Machine-learning estimates, not calculations

Mg2Sn (111)/NaBiO3 (0001) interface / ML-r2SCAN+rVV10 / work of separation 2.16 J/m²
Ti2C (110)/Gd2BiO2 (103) interface / ML-r2SCAN+rVV10 / work of separation 3.26 J/m²